| Crystal | Space group | Theory | Valence spin splitting [meV] |
|---|---|---|---|
| CsY(SeO3)F2 | P2_1/c | ML-r²SCAN with spin–orbit coupling | 0.00 |
| Cs3Ac2BiS6 | P2_1 | ML-r²SCAN with spin–orbit coupling | 10.79 |
| Rb4TlSbCl12 | I41/amd | ML-r²SCAN with spin–orbit coupling | 0.00 |
| Au2Al2SeTe3 | C2 | ML-r²SCAN with spin–orbit coupling | 50.25 |